Crystal & Space group & Theory & Imaginary part of the interband dielectric function at 1 eV \\
\hline
KIn$_2$ & #164 & ML-r²SCAN & 20.3 \\
Mn3AlB4 & Pmmm & ML-r²SCAN & 30.8 \\
Zr$_2$NiAs$_2$ & #194 & ML-r²SCAN & 36.9 \\
TiCrB$_4$ & #71 & ML-r²SCAN & 38.3 \\
SrSn2 & R-3m & ML-r²SCAN & 4.16 \\
Mg2Cu4GeP3 & P42/mnm & ML-r²SCAN & 17.9 \\
CaRh$_4$Sb$_2$ & #136 & ML-r²SCAN & 34.7 \\
NiRh$_4$Ga$_5$ & #123 & ML-r²SCAN & 26.2 \\
Sr$_2$ZnAsO$_6$ & #225 & ML-r2SCAN+U & 3.04 \\
Sr$_4$Zn$_6$Cu$_{17}$Pt$_2$S$_3$ & #38 & ML-r²SCAN & 35.3 \\
Pr$_2$UN$_3$ & #12 & ML-r2SCAN+rVV10 & 15.9 \\
Zn$_5$CN$_2$ & #216 & ML-r2SCAN+rVV10 & 3.89 \\
CoPd$_2$Se$_6$ & #12 & ML-r2SCAN+rVV10 & 22.4 \\
Ta$_3$V$_5$Ni$_2$N$_6$ & #166 & ML-r²SCAN & 46.0 \\
Hf$_4$RuZn$_3$ & #123 & ML-r²SCAN & 29.6 \\
HfFeRh$_4$Co$_2$ & #123 & ML-r²SCAN & 34.7 \\